Machine-learning estimates for materials that may not exist (not simulated directly).

With ML-r2SCAN+rVV10, we obtain for Sr3SnO (110) with a BP (110) overlayer, fit 3 (remark: this method failed a lab check) a work of separation of 1.07 J/m².
Calculations on RbH (110) with a Nb2AlC (0001) overlayer, fit 2 with ML-r2SCAN+rVV10 (remark: this method failed a lab check) yield a work of separation of 1.35 J/m².
Calculations on RbDyS2 (0001) with a Nb6C5 (110) overlayer, fit 2 with ML-r2SCAN+rVV10 (remark: this method failed a lab check) yield a work of separation of 0.31 J/m².
With ML-r2SCAN+rVV10, we obtain for MgBe2N2 (0001) with a LuNiSb (110) overlayer (remark: this method failed a lab check) a work of separation of 0.86 J/m².
With ML-r2SCAN+rVV10, we obtain for Cu (111) with a Cu (100) overlayer (remark: this method failed a lab check) a work of separation of 3.51 J/m².
Calculations on MoSe2 (0001) with a Li2O (111) overlayer with ML-r2SCAN+rVV10 (remark: this method failed a lab check) yield a work of separation of 0.33 J/m².
Calculations on Im-3m Cs(100) on Pm-3n V3Si(110) with ML-r2SCAN+rVV10 (remark: this method failed a lab check) yield a work of separation of 1.00 J/m².
Calculations on HoHg (100) with a Sc2O3 (100) overlayer with ML-r2SCAN+rVV10 (remark: this method failed a lab check) yield a work of separation of 2.57 J/m².
With ML-r2SCAN+rVV10, we obtain for InAs (110) with a Mo2B (001) overlayer (remark: this method failed a lab check) a work of separation of 2.70 J/m².
Calculations on GaSb (100) with a WSi2 (001) overlayer with ML-r2SCAN+rVV10 (remark: this method failed a lab check) yield a work of separation of 1.85 J/m².
Calculations on Pmc21 ScAlN2(110) [wurtzite (10-10)] on C2/m AlNbO4(001) with ML-r2SCAN+rVV10 (remark: this method failed a lab check) yield a work of separation of 1.58 J/m².
With ML-r2SCAN+rVV10, we obtain for Pnma NiGe(101) on Cmcm TaB(010) (remark: this method failed a lab check) a work of separation of 4.66 J/m².